Estimates, from a fitted model

# ML-estimated electron affinity [eV]; ML-estimated thermal conductivity [W/m·K]; ML-estimated bulk modulus [GPa]
La2Mg3Sb4 | 3.41 2.26 45
CdHg(OCN)4 | 2.94 1.67 24
RbSrPS4 | 2.13 1.05 23
GeBiF5 | 3.06 0.89 32